Output of a DFT surrogate for real and hypothetical materials (not simulated directly)

* amorphous Hf79B16Lu5 alloy: ML-r2SCAN meta-GGA (remark: a learned potential made the glass) energy of formation -0.04 eV atom⁻¹
* amorphous Sc58B30Zr12 alloy: ML-r2SCAN meta-GGA (remark: a learned potential made the glass) energy of formation -0.18 eV atom⁻¹
* a-Se56Te26Si18: ML-r²SCAN+rVV10 (remark: a learned potential made the glass) energy of formation -0.17 eV atom⁻¹
* amorphous Sn11Ge15Se74: ML-r²SCAN+rVV10 (remark: a learned potential made the glass) energy of formation -0.16 eV atom⁻¹
* a-HfO2-Ta2O5-La2O3 (26.4 mol% Ta2O5 and 16.4 mol% La2O3, balance HfO2): ML-r²SCAN+rVV10 (remark: a learned potential made the glass) energy of formation -3.51 eV atom⁻¹
* amorphous Sn87In8Hf3W2 oxide: ML-r²SCAN+rVV10 (remark: a learned potential made the glass) energy of formation -1.80 eV atom⁻¹
* a-Si0.87Hf0.13O2: ML-r²SCAN+rVV10 (remark: a learned potential made the glass) energy of formation -3.04 eV atom⁻¹
* a-Al0.68Y0.21B0.11O0.63N0.58: ML-r²SCAN+rVV10 (remark: a learned potential made the glass) energy of formation -2.34 eV atom⁻¹